Properties predicted by machine learning for known or invented materials (not simulated directly):

[ML-r2SCAN with HSE06 band edges] SrO (strontium monoxide) [P6_3/mmc, no. 194], nitrogen on the oxygen site (N_O) (remark: further charges may be stable): transition level ε(0/−) measured from the VBM = 2.45 eV
[ML-r2SCAN with HSE06's shift] a-Sr0.7La0.15Ta0.1Nb0.05O1.3 (remark: a learned potential made the glass; this method failed a lab check): estimated optical band gap Eg from the Tauc plot = 4.43 eV
[ML-r2SCAN] a-Si0.49Al0.31Y0.2OxNy (N/(N+O) = 0.18) (remark: a learned potential made the glass): formation energy per atom = -2.78 eV/atom
[ML-r2SCAN+rVV10] monolayer ZrS3 on Td-MoTe2: unrelaxed separation energy per unit area = 0.29 J m⁻²